Estimated by a model fitted to DFT

Compound, Theory, Remark, Result
hexagonal magnesium telluride (11-20)/cubic copper(I) chloride (110), estimated r2SCAN+rVV10, -, ideal work of separation (W_sep) 0.41 J/m²
tetragonal Ti5Te4 (110)/α2-Ti3Al (10-10), estimated r2SCAN+rVV10, -, ideal work of separation (W_sep) 2.37 J/m²
antifluorite potassium telluride (111)/cubic germanium (110), estimated r2SCAN+rVV10, -, ideal work of separation (W_sep) 0.34 J/m²
monoclinic Pt3Si (10-1)/antiperovskite Na3OCl (110), estimated r2SCAN+rVV10, this method failed a lab check: work of separation, ideal work of separation (W_sep) 1.61 J/m²
cubic V3Sn (100)/hexagonal CaIn2P2 (0001), estimated r2SCAN+rVV10, this method failed a lab check: work of separation, ideal work of separation (W_sep) 2.5 J/m²
β′-NbRu (101)/orthorhombic titanium digermanide (010), estimated r2SCAN+rVV10, -, ideal work of separation (W_sep) 3.26 J/m²
hexagonal niobium disilicide (0001)/β-WP2 (010), estimated r2SCAN+rVV10, -, ideal work of separation (W_sep) 2.11 J/m²
cubic iridium (111)/cubic MgPd (111), estimated r2SCAN+rVV10, -, ideal work of separation (W_sep) 3.53 J/m²
rhenium (0001)/ditungsten boride (101) (CuAl2 type) interface, estimated r2SCAN+rVV10, "this method has passed no lab check, and failed one on pairs that react", separation work 5.49 J/m²
Im-3m Ta(100) on P6/mmm LaCu2(10-11), estimated r2SCAN+rVV10, -, ideal work of separation (W_sep) 2.87 J/m²
tetragonal molybdenum dioxide (100)/orthorhombic Pd3B (110), estimated r2SCAN+rVV10, -, ideal work of separation (W_sep) 1.58 J/m²
Ag(111) on NaCl(110) (rock salt structure), estimated r2SCAN+rVV10, this method failed a lab check: a work of adhesion's change between two substrates, separation work 0.47 J/m²
trirutile magnesium bismuthate (110)/orthorhombic indium monosulfide (100), estimated r2SCAN+rVV10, -, ideal work of separation (W_sep) 1.01 J/m²
P213 RhSi(100) on P63/mmc Hf3Al3C5(0001), estimated r2SCAN+rVV10, -, ideal work of separation (W_sep) 2.95 J/m²
lead (111)/Ti-terminated Ti2SC (0001) (211 MAX type) interface, estimated r2SCAN+rVV10, "this method has passed no lab check, and failed one on pairs that react", separation work 2.6 J/m²
nickel (111)/WSi-terminated pentatungsten trisilicide (110) (W5Si3 type) interface, estimated r2SCAN+rVV10, "this method has passed no lab check, and failed one on pairs that react", separation work 4.57 J/m²
fcc gold (111)/rhombohedral GST124 (0001), estimated r2SCAN+rVV10, this method failed a lab check: work of separation, ideal work of separation (W_sep) 0.73 J/m²
orthorhombic AlGaN2 (100) [wurtzite (11-20)]/cubic strontium titanate (110), estimated r2SCAN+rVV10, -, ideal work of separation (W_sep) 2.1 J/m²
chalcopyrite CuBS2 (101)/cubic manganese sulfide (100), estimated r2SCAN+rVV10, -, ideal work of separation (W_sep) 0.71 J/m²
hexagonal Pt2B (0001)/monoclinic zinc metasilicate (100), estimated r2SCAN+rVV10, this method failed a lab check: work of separation, ideal work of separation (W_sep) 1.68 J/m²
tetragonal cobalt distannide (110)/tetragonal tin (101), estimated r2SCAN+rVV10, -, ideal work of separation (W_sep) 1.46 J/m²
TiSi2-type RuAl2 (001)/cubic lithium antimonide (111), estimated r2SCAN+rVV10, -, ideal work of separation (W_sep) 1.05 J/m²
CsCl-type TbZn (110)/hexagonal terbium (10-10), estimated r2SCAN+rVV10, -, ideal work of separation (W_sep) 1.78 J/m²
orthorhombic trinickel boride (010)/orthorhombic zinc silicon nitride (100), estimated r2SCAN+rVV10, this method failed a lab check: work of separation, ideal work of separation (W_sep) 2.82 J/m²